Estimated by a model fitted to DFT

ML-r2SCAN+rVV10 gives the Pt$_{3}$Si(10$\bar{1}$)/NbAu$_{2}$(11$\bar{2}$0) interface a work of separation of 3.44 J/m².
ML-r2SCAN+rVV10 gives Pm-3m FeRh(100) on Pbcm TlF(001) (remark: this method failed a lab check: work of separation) a work of separation of 1.32 J/m².
ML-r2SCAN+rVV10 predicts that the LaSn$_{3}$(110)/CaTiO$_{3}$(001) interface (remark: this method failed a lab check: work of separation) has a work of separation of 1.08 J/m².
ML-r2SCAN+rVV10 gives the P(010)/NaMgF$_{3}$(010) interface a work of separation of 0.31 J/m².
ML-r2SCAN+rVV10 predicts that the Zr$_{2}$InN(0001)/Fe$_{2}$B(101) interface has a work of separation of 4.4 J/m².
ML-r2SCAN+rVV10 gives I4/mcm Fe2B(001) on P6/mmm NdGa2(0001) a work of separation of 3.54 J/m².
ML-r2SCAN+rVV10 gives the ZrRh$_{3}$(100)/ScPt$_{3}$(100) interface a work of separation of 5.6 J/m².
ML-r2SCAN+rVV10 gives Fm-3m NaCl(100) on R-3m CaCN2(01-12) a work of separation of 0.32 J/m².
ML-r2SCAN+rVV10 predicts that the Nb$_{3}$Te$_{4}$(10$\bar{1}$0)/Si(100) interface (remark: this method failed a lab check: work of separation) has a work of separation of 1.19 J/m².
ML-r2SCAN+rVV10 predicts that Mg(0001) on BaO(001) (rock salt structure) (remark: this method failed a lab check: a work of adhesion's change between two substrates) has a work of separation of 0.63 J/m².
ML-r2SCAN+rVV10 predicts that the Hf$_{5}$Al$_{3}$N(10$\bar{1}$0)/cubic GaN(110) interface (remark: this method failed a lab check: work of separation) has a work of separation of 3.03 J/m².
ML-r2SCAN+rVV10 gives the β-W(111)/FeNi(100) interface a work of separation of 5.72 J/m².
ML-r2SCAN+rVV10 predicts that the PtSn$_{2}$(111)/SrMg$_{2}$Sb$_{2}$(0001) interface (remark: this method failed a lab check: work of separation) has a work of separation of 1.28 J/m².
ML-r2SCAN+rVV10 gives the bcc W(111)/Li$_{3}$Sb(111) interface (remark: this method failed a lab check: work of separation) a work of separation of 2.24 J/m².
ML-r2SCAN+rVV10 gives the SrPd$_{2}$(100)/SrSb$_{2}$O$_{6}$(10$\bar{1}$2) interface (remark: this method failed a lab check: work of separation) a work of separation of 2.56 J/m².
ML-r2SCAN+rVV10 gives C2/m HgCdO2(010) on Pnma YCuS2(100) a work of separation of 1.27 J/m².
ML-r2SCAN+rVV10 predicts that the fcc Co(100)/Nb$_{5}$Si$_{3}$(110) interface has a work of separation of 4.41 J/m².
ML-r2SCAN+rVV10 predicts that the NiSb(10$\bar{1}$1)/Sc$_{5}$Si$_{3}$(10$\bar{1}$0) interface has a work of separation of 3.16 J/m².
ML-r2SCAN+rVV10 gives the PtAl(111)/KErS$_{2}$(0001) interface (remark: this method failed a lab check: work of separation) a work of separation of 0.53 J/m².
ML-r2SCAN+rVV10 gives the Po(100)/RbPrSe$_{2}$(10$\bar{1}$1) interface (remark: this method failed a lab check: work of separation) a work of separation of 0.34 J/m².
ML-r2SCAN+rVV10 gives P4/mmm NbRu(110) on I4/mmm Ba2HfS4(001) (remark: this method failed a lab check: work of separation) a work of separation of 1.53 J/m².
ML-r2SCAN+rVV10 predicts that the Sb$_{2}$Te(0001)/LaSeF(0001) interface (remark: this method failed a lab check: work of separation) has a work of separation of 0.38 J/m².
ML-r2SCAN+rVV10 predicts that the CuSe$_{2}$(010)/Sn(110) interface has a work of separation of 0.76 J/m².
ML-r2SCAN+rVV10 predicts that Tl(0001) on fluorite-type CeO$_{2}$(111) (remark: this method failed a lab check: a work of adhesion's change between two substrates) has a work of separation of 0.7 J/m².